crystal, symmetry, functional, estimated band gap [eV]
tetragonal MoCo2Ru, "P4/mmm, no. 123", ML-DFT-r2SCAN, 0.00
tetragonal Ga2Fe3Co2Si2Ni2Au2, "P4mm, no. 99", ML-DFT-r2SCAN, 0.00
tetragonal ZrRh5Ga, "P4/mmm, no. 123", ML-DFT-r2SCAN, 0.00
orthorhombic BaY5Au6, "Cmmm, no. 65", ML-DFT-r2SCAN, 0.00
monoclinic Ba3Sr6BeSi9O28, "Cm, no. 8", ML-DFT-r2SCAN, 5.21
monoclinic Sc2MnZn5Ga4, "P2/m, no. 10", ML-DFT-r2SCAN, 0.00
Ir5Zn3, Cm, ML-DFT-r2SCAN, 0.00
rhombohedral V3CoPd12, "R3m, no. 160", ML-DFT-r2SCAN, 0.00
Cs2Mg3SiAs4, C222, ML-r2SCAN+rVV10, 1.32
tetragonal Hf14MnGa4Ni4, "P-421m, no. 113", ML-DFT-r2SCAN, 0.00
monoclinic TlNiLaF7, "Cc, no. 9", ML-r2SCAN+U, 1.06
monoclinic Y3CO2, "C2/c, no. 15", ML-DFT-r2SCAN, 0.00
Sc2MnSe5, P312, ML-r2SCAN+rVV10, 0.00
hexagonal Hf2TaC2Sb, "P63/mmc, no. 194", ML-DFT-r2SCAN, 0.00
Ti2Nb6CrTe18, Pnn2, ML-r2SCAN+rVV10, 0.00
triclinic NaMgAlTeO6, "P-1, no. 2", ML-DFT-r2SCAN, 3.56